## Ce3 Ti1 Y1 (space group Pm-3m), neutral V_{Y} center, under yttrium-rich conditions
ML-DFT-r2SCAN results
formation energy: 1.8 eV

## ZrGeO4 (space group I41/a), neutral Zr vacancy, Zr-rich
ML-DFT-r2SCAN results
formation energy: 16.5 eV

## C2 Fe7 N5 Nb9 (space group Cmcm), neutral V_{N} center, under nitrogen-rich conditions
ML-DFT-r2SCAN results
formation energy: 2.3 eV

## Cr1 Mn1 Rh1 Si1 (space group F-43m), neutral V_{Si} center, under silicon-rich conditions
ML-DFT-r2SCAN results
formation energy: 2.5 eV

## LiLaC (space group P4/mmm), neutral Li vacancy, Li-rich
ML-DFT-r2SCAN results
formation energy: 0.8 eV

## Co1 Ni2 Sn4 (space group I4/mmm), neutral V_{Co} center, under cobalt-rich conditions
ML-DFT-r2SCAN results
formation energy: 0.2 eV

## MnCoNiGe (space group F-43m), neutral Co vacancy, Co-rich
ML-DFT-r2SCAN results
formation energy: 0.3 eV

## CoFeSi2O6 (space group P21/c), neutral O vacancy, O-rich
ML-DFT-r2SCAN results
formation energy: 5.3 eV

## La7ScSe12 (space group C2/c), neutral Se vacancy, Se-rich
ML-DFT-r2SCAN results
formation energy: 4.0 eV

## Al1 Ir1 (space group Pm-3m), neutral V_{Ir} center, under iridium-rich conditions
ML-DFT-r2SCAN results
formation energy: 1.2 eV

## As1 Se1 Zr2 (space group P63/mmc), neutral V_{Se} center, under selenium-rich conditions
ML-DFT-r2SCAN results
formation energy: 3.9 eV

## Mn2 O6 Si1 Sn1 (space group I212121), neutral V_{O} center, under oxygen-rich conditions
ML-r²SCAN+U results
formation energy: 4.2 eV

## As1 Cu3 Se4 (space group I-42m), neutral V_{Se} center, under selenium-rich conditions
ML-DFT-r2SCAN results
formation energy: 1.0 eV

## Cu1 Ni3 Si6 (space group R-3m), neutral V_{Si} center, under silicon-rich conditions
ML-DFT-r2SCAN results
formation energy: 1.3 eV

## CuPdS2 (space group Pmna), neutral Cu vacancy, Cu-rich
ML-DFT-r2SCAN results
formation energy: 1.4 eV

## Cd5 O1 Se4 (space group P3m1), neutral V_{Se} center, under selenium-rich conditions
ML-r²SCAN+rVV10 results
formation energy: 2.0 eV